Properties predicted by machine learning for materials that may not exist (not first-principles results).

We ran ML-HSE06 on Pt3K2Cl8 [C2/m] and found that its reflectance in the transparent region below the gap is 0.077. When C16H16N4O6S2 [P-1] is calculated with ML-HSE06, the reflectance in the transparent region below the gap is 0.0680. We ran ML-HSE06 on CrMg3O4 [C2] and found that its reflectance in the transparent region below the gap is 0.094. When Co2CdBa3O6 [Pnma] is calculated with ML-HSE06, the reflectance in the transparent region below the gap is 0.116. When Ga4Ca3O9 [Cmm2] is calculated with ML-HSE06, the reflectance in the transparent region below the gap is 0.076. When Sn2BP [I-42d] is calculated with ML-r2SCAN, the reflectance in the transparent region below the gap is 0.334. When Si3As2O9 [P63/m] is calculated with ML-r2SCAN and r2SCAN+rVV10, the reflectance in the transparent region below the gap is 0.0650. When AgBCl4 [C2] is calculated with ML-r2SCAN, the reflectance in the transparent region below the gap is 0.072. We ran ML-HSE06 on Ca3Y3SbSi2O14 [Pnma] and found that its reflectance in the transparent region below the gap is 0.077. We ran ML-r2SCAN and r2SCAN+rVV10 on B2Se5 [Cc] and found that its reflectance in the transparent region below the gap is 0.200. When Sr4Ti3Nb2O15 [R-3m] is calculated with ML-HSE06, the reflectance in the transparent region below the gap is 0.151. When HgScRbSe3 [Pm] is calculated with ML-HSE06, the reflectance in the transparent region below the gap is 0.178. We ran ML-r2SCAN+U+rVV10 and HSE06 on Mn4SnO7TeCl2 [P21/m] and found that its reflectance in the transparent region below the gap is 0.105. We ran ML-r2SCAN+U and HSE06 on CaTiP2O8 [Pm] and found that its reflectance in the transparent region below the gap is 0.077. We ran ML-HSE06 on Zr3Y4O12 [P1] and found that its reflectance in the transparent region below the gap is 0.111. We ran ML-r2SCAN+rVV10 and HSE06 on CoH19C15Se4N9 [P21/m] and found that its reflectance in the transparent region below the gap is 0.074. When WAgBa2O6 [C2/m] is calculated with ML-r2SCAN and HSE06, the reflectance in the transparent region below the gap is 0.175. We ran ML-HSE06 on Ca2TiWO6 [P21/c] and found that its reflectance in the transparent region below the gap is 0.199. When Pb3MoSi2O9 [Cm] is calculated with ML-HSE06, the reflectance in the transparent region below the gap is 0.130. We ran ML-r2SCAN on Be31ZnO32 [Pm-3m] and found that its reflectance in the transparent region below the gap is 0.070. When W2MoMn2O8 [Pm] is calculated with ML-r2SCAN and HSE06, the reflectance in the transparent region below the gap is 0.181. We ran ML-r2SCAN+U and HSE06 on Sr4Sb2O [P-43m] and found that its reflectance in the transparent region below the gap is 0.209. We ran ML-r2SCAN and r2SCAN+rVV10 on BeErCsTe3 [Cmcm] and found that its reflectance in the transparent region below the gap is 0.173. When Ta6Sc3Tm3Li2O25 [Pc] is calculated with ML-HSE06, the reflectance in the transparent region below the gap is 0.116. When Nb2ZrSi3Se6S3 [Pm] is calculated with ML-r2SCAN and r2SCAN+rVV10, the reflectance in the transparent region below the gap is 0.262. When K5AuC4N4 [R3m] is calculated with ML-HSE06, the reflectance in the transparent region below the gap is 0.0561. We ran ML-r2SCAN+U and HSE06 on Nb2Ni4O9 [P-3c1] and found that its reflectance in the transparent region below the gap is 0.141. We ran ML-HSE06 on ScCsSrSe3 [P21/m] and found that its reflectance in the transparent region below the gap is 0.142. When ReKCsF6 [Fm-3m] is calculated with ML-HSE06, the reflectance in the transparent region below the gap is 0.0307. When Cr2VMg6Sr3O12 [Cc] is calculated with ML-r2SCAN+U and HSE06, the reflectance in the transparent region below the gap is 0.106. We ran ML-r2SCAN on rubidium molybdate [Pnma] and found that its reflectance in the transparent region below the gap is 0.0552. When Ca3Ge6Sb2N4 [P21/c] is calculated with ML-r2SCAN, the reflectance in the transparent region below the gap is 0.278.